Properties predicted by machine learning for known or invented materials:

When the BaTiO₃/Ca₀.₅Pb₀.₅ZrO₃ heterojunction, coherently strained to (001)-oriented PrScO₃ is calculated with an ML model of a dielectric-dependent hybrid + SOC (remark: this method failed a lab check), the valence band offset ΔEv (positive if lower in Ca₀.₅Pb₀.₅ZrO₃) is -0.79 eV. When LiTl2H14C10NO8 (P3) is calculated with ML-r2SCAN+rVV10, the effective mass of holes is 3.06 m_0. When the AlAsP (P content 6.25%)/Al₀.₃₁₂₅Ga₀.₆₈₇₅As₀.₇₅Sb₀.₂₅ heterojunction, coherently strained to (110)-oriented GaAs is calculated with ML-HSE06 + SOC (remark: this method failed a lab check), the conduction band offset ΔEc (positive if lower in AlAs₀.₉₃₇₅P₀.₀₆₂₅) is 0.18 eV. When Si0.4375Ge0.5625/Zn0.375Cd0.625S on Ge(110) is calculated with ML-HSE06 + SOC (remark: this method failed a lab check), the conduction band offset ΔEc (positive if lower in Si₀.₄₃₇₅Ge₀.₅₆₂₅) is -0.29 eV. When Ag1 C1 F1 Sr1 (Cm, #8) is calculated with ML-r2SCAN (remark: without LO-TO splitting), the ω_max(Γ) is 1325 cm⁻¹. When Cs2 H6 K1 Y1 (Fm3̄m, #225) is calculated with ML-r2SCAN, the me* is 0.64 m_0. When Mg8GaSn7Sb16 (I-4) is calculated with ML-HSEsol, the predicted bandgap energy is 0.00 eV. When Rh5GaCd2 (Amm2) is calculated with ML-r2SCAN, the bulk modulus K is 183 GPa. We ran ML-r2SCAN with HSE06 band edges on a missing Al atom (VAl) in zinc blende AlN (in the growth that favours it most) (remark: further charges may be stable) and found that its defect formation energy E^f for a mid-gap Fermi level is 7.28 eV. When N6 Sc3 Ta1 Zr2 (C2/m, #12) is calculated with ML-HSE06, the predicted bandgap energy is 0.00 eV. When a (21̄1)-oriented surface of Mg1 Mn3 O12 Y4 (P1̄, #2) is calculated with ML-r2SCAN+U+rVV10, the ionization potential (IP) is 5.23 eV. We ran ML-r2SCAN+rVV10 on amorphous B54Si29N17 at 2.317 g/cm³ (remark: a learned potential made the glass) and found that its formation energy relative to the pure elements is -0.05 eV/atom.